Zn3BeSe4(001) surface in I-42m, No. 121, from the bulk band edges; ML-r2SCAN; ionization potential (IP): 5.6 eV
In0.0625Al0.5625Ga0.375As–AlGaAs (Al fraction 0.75) heterointerface, coherently strained to (001)-oriented InAs; ML-HSE06 + spin-orbit coupling (remark: this method failed a lab check); conduction band offset Ec(second layer) − Ec(first layer): 0.1 eV
NiPd2GaSe2 in P-3, No. 147; ML-r2SCAN; ρ(300 K): 58 μΩ-cm
amorphous Mg68Si32 oxynitride with 28% N; an ML model of a learned potential; mass density ρm: 2.9 g cm⁻³
LaSm3N4 in Pmn21, No. 31, neutral vacant N site, N-rich; ML-r2SCAN; E_form: 3.0 eV
Ba0.5Ca0.5GeO3–CaSnO3 heterointerface, coherently strained to (001)-oriented PbSnO3; an ML model of a dielectric-dependent hybrid + spin-orbit coupling (remark: this method failed a lab check); conduction band offset Ec(second layer) − Ec(first layer): 1.9 eV
amorphous SiO2/HfO2 with a mixed-oxide dipole layer (75% Sc, 25% Sr); ML-r2SCAN (remark: a learned potential made the glass; this method failed a lab check; the HfO2 is largely crystalline); Vth change: -0.45 V
CaVO4 in P-1, No. 2, Ca vacancy hopping, ion charge: 2, path: the easiest; ML-r²SCAN on a learned potential's paths; barrier height for migration: 1.4 eV
Ge3SiO8 in P3221, Ge and Si on each other's sites, charge: 0; ML-r2SCAN; antisite pair formation energy (nearby sites): 0.0 eV
S50As21Te16Ge13 glass; ML-r2SCAN (remark: a learned potential made the glass); static k value: 10
Sn2BiOF5(100) surface in P212121, No. 19; ML-r²SCAN+rVV10; ionization potential (IP): 6.0 eV
BaCaCrF7(001) surface in P2/c, No. 13, from the bulk band edges; ML-HSE06; ionization potential (IP): 7.2 eV
Si0.82Mg0.13Y0.05O0.94N0.6 glass; an ML model of a learned potential; mass density ρm: 2.8 g cm⁻³
amorphous P75B25; ML-r2SCAN (remark: a learned potential made the glass); material density: 3.5 g cm⁻³
Mn5Ge3 on SiGe(110); ML-r²SCAN with HSE06 band edges (remark: this method failed a lab check); φBn: 0.7 eV
La8Sn3Ir2 in C2/m, No. 12; ML-r2SCAN; plasma frequency: 1.7 eV